ML estimates for real and hypothetical materials.

Within ML-r2SCAN, a-Ta-Ca-O (cation ratio Ta:Ca = 77:23) (remark: a learned potential made the glass) is found to have a static dielectric constant of 17.3. a-Y-Ta-O (cation ratio Y:Ta = 90:10) was studied in ML-r2SCAN (remark: a learned potential made the glass), where its static dielectric constant equals 19.1. a-P32.6Ca6.2O8N53.2 was studied in ML-r2SCAN (remark: a learned potential made the glass), where its static dielectric constant equals 9.0. Within ML-r2SCAN, a-In-Se-S (44 at.% Se and 9 at.% S, balance In) (remark: a learned potential made the glass) is found to have a static dielectric constant of 18.6. Within ML-r2SCAN, amorphous hafnium indium silicon tin oxide (Hf0.58In0.21Si0.11Sn0.1O1.895) (remark: a learned potential made the glass) is found to have a static dielectric constant of 15.9. Within ML-r2SCAN, amorphous zirconium tantalum lanthanum aluminum oxide (Zr0.33Ta0.31La0.2Al0.16O1.975) (remark: a learned potential made the glass) is found to have a static dielectric constant of 20.1. Within ML-r2SCAN, amorphous S30Ge27Ga12Se31 (remark: a learned potential made the glass) is found to have a static dielectric constant of 12.9. amorphous Si58Ta26Nb9Sn7 oxide was studied in ML-r2SCAN (remark: a learned potential made the glass), where its static dielectric constant equals 7.5. Within ML-r2SCAN, a-Si27.6B10.4Al2O32.4N27.6 (remark: a learned potential made the glass) is found to have a static dielectric constant of 5.54. Within ML-r2SCAN, amorphous zinc tin gallium oxide (Zn0.43Sn0.32Ga0.25O1.445) (remark: a learned potential made the glass) is found to have a static dielectric constant of 13.8. Within ML-r2SCAN, a-S-Ge-As-Se (29 at.% Ge, 21 at.% As and 6 at.% Se, balance S) (remark: a learned potential made the glass) is found to have a static dielectric constant of 10.1. a-As-S-Ge-Te (21 at.% S, 18 at.% Ge and 4 at.% Te, balance As) was studied in ML-r2SCAN (remark: a learned potential made the glass), where its static dielectric constant equals 14.4. a-S-As-Ge (22 at.% As and 20 at.% Ge, balance S) was studied in ML-r2SCAN (remark: a learned potential made the glass), where its static dielectric constant equals 7.7. amorphous Sn40Zn30Al22Si8 oxide was studied in ML-r2SCAN (remark: a learned potential made the glass), where its static dielectric constant equals 12.2. amorphous Zn54La25Ag21 oxide was studied in ML-r2SCAN (remark: a learned potential made the glass), where its static dielectric constant equals 17.3. Within ML-r2SCAN, amorphous Ni81Nb19 oxide (remark: a learned potential made the glass) is found to have a static dielectric constant of 15.4. Within ML-r2SCAN, amorphous zirconium sodium yttrium aluminum oxide (Zr0.49Na0.31Y0.16Al0.04O1.435) (remark: a learned potential made the glass) is found to have a static dielectric constant of 17.1. amorphous B72Te15La13 oxide was studied in ML-r2SCAN (remark: a learned potential made the glass), where its static dielectric constant equals 8.5. amorphous tantalum strontium barium aluminum oxide (Ta0.43Sr0.21Ba0.18Al0.18O1.735) was studied in ML-r2SCAN (remark: a learned potential made the glass), where its static dielectric constant equals 13.5. Within ML-r2SCAN, a-Si-La-O (cation ratio Si:La = 79:21) (remark: a learned potential made the glass) is found to have a static dielectric constant of 7.26. amorphous silicon zinc oxide (Si0.72Zn0.28O1.72) was studied in ML-r2SCAN (remark: a learned potential made the glass), where its static dielectric constant equals 5.40. Within ML-r2SCAN, a-Te-Se-Mg-As (17 at.% Se, 15 at.% Mg and 4 at.% As, balance Te) (remark: a learned potential made the glass) is found to have a static dielectric constant of 26.3. Within ML-r2SCAN, amorphous aluminum sodium zirconium oxide (Al0.55Na0.31Zr0.14O1.26) (remark: a learned potential made the glass) is found to have a static dielectric constant of 9.3. Within ML-r2SCAN, amorphous silicon strontium boron oxide (Si0.39Sr0.34B0.27O1.525) (remark: a learned potential made the glass) is found to have a static dielectric constant of 7.40.